# Properties predicted by machine learning for possibly hypothetical materials (not first-principles results)

ML-r²SCAN+rVV10 run on Na6Mg2Be3GeCl18 [P-1] finished: electron band mass = 3.6 m_0
ML-r²SCAN run on GdDyO3 [P-3m1] finished: electron band mass = 1.51 m_0
ML-r²SCAN+rVV10 run on ordered Ba0.5Sr0.5CuSiAgTe4 [P21/c] finished: electron band mass = 0.57 m_0
ML-r²SCAN+rVV10 run on Ir10H13Cl2NO4 [P21] finished: electron band mass = 2.18 m_0
ML-r²SCAN run on Sr3PdSn2O9 [P-3m1] finished: electron band mass = 0.65 m_0
ML-r²SCAN+rVV10 run on Cs2AsPBr8 [C2/c] finished: electron band mass = 0.92 m_0
ML-r²SCAN+rVV10 run on Fr2KAlI4Br2 [P21/c] finished: electron band mass = 0.41 m_0
ML-r²SCAN run on Mg2VO2F5 [P-1] finished: electron band mass = 20.7 m_0
ML-r²SCAN run on CaAl4Sb2O12 [I4/m] finished: electron band mass = 0.45 m_0
ML-r²SCAN run on ordered Sr2.625Ca0.375SnS4 [Cm] finished: electron band mass = 0.53 m_0
ML-r²SCAN run on Li6H4O [Cmcm] finished: electron band mass = 0.77 m_0
ML-r²SCAN+rVV10 run on Ho2Hg12Se9S6 [P-1] finished: electron band mass = 0.104 m_0
ML-r²SCAN+rVV10 run on Tl2PdBr3Cl [Amm2] finished: electron band mass = 0.67 m_0
ML-r²SCAN+rVV10 run on C7H7ClO2S [P21/c] finished: electron band mass = 5.8 m_0
ML-r²SCAN run on ordered Sr0.5Ca0.5O [I-42d] finished: electron band mass = 0.47 m_0
ML-r²SCAN+rVV10 run on Ca3As14 [P21/c] finished: electron band mass = 0.70 m_0
ML-r²SCAN+rVV10 run on Rb2CuHSe2 [P1] finished: electron band mass = 0.42 m_0
ML-r²SCAN+U run on Mg2ScNbO6 [R3] finished: electron band mass = 4.0 m_0
ML-r²SCAN run on ordered Ba0.75Sr0.25Si2O2N2 [P1] finished: electron band mass = 0.74 m_0
ML-r²SCAN+U run on Mg3(BO3)2 [Cm] finished: electron band mass = 0.51 m_0
ML-r²SCAN+rVV10 run on Rb2Ag2PaSe4 [C2/m] finished: electron band mass = 5.2 m_0
ML-r²SCAN run on Li2MgZnP2 [I-42d] finished: electron band mass = 0.38 m_0
ML-r²SCAN run on Ga6B6O17 [Pm] finished: electron band mass = 1.34 m_0
ML-r²SCAN+rVV10 run on N5H4O4 [Cmcm] finished: electron band mass = 8.9 m_0
ML-r²SCAN run on Mg2HgO3 [C2/m] finished: electron band mass = 0.43 m_0
ML-r²SCAN run on Ba4PrSb2NO13 [P31c] finished: electron band mass = 1.03 m_0
ML-r²SCAN+rVV10 run on Na3GeSe3 [P21/c] finished: electron band mass = 0.79 m_0
ML-r²SCAN+rVV10 run on In2UI4Cl2 [C2/m] finished: electron band mass = 10.6 m_0
ML-r²SCAN run on H23C23SN3O7 [P21/c] finished: electron band mass = 11.1 m_0
ML-r²SCAN run on HfMgV2O6 [R3m] finished: electron band mass = 10.9 m_0
ML-r²SCAN+rVV10 run on C15H13FN2O [P21/c] finished: electron band mass = 6.2 m_0
ML-r²SCAN+rVV10 run on KMoAsS [R3m] finished: electron band mass = 0.63 m_0